{"compound": "Ti6CoGa2", "space_group": "P-62m, hexagonal", "method": "ML-r²SCAN", "650 nm reflectance [%]": 53}
{"compound": "RhZn2Al2", "space_group": "Cmmm", "method": "ML-r²SCAN", "vF,rms [×10⁵ m/s]": 9}
{"compound": "In2TeSe2", "space_group": "Cc, monoclinic", "method": "ML-r²SCAN", "Young modulus [GPa]": 33}
{"compound": "PrCuGe2", "space_group": "R3, rhombohedral", "method": "ML-r²SCAN", "ρλ along the most favorable axis [×10⁻¹⁶ Ω m²]": 38}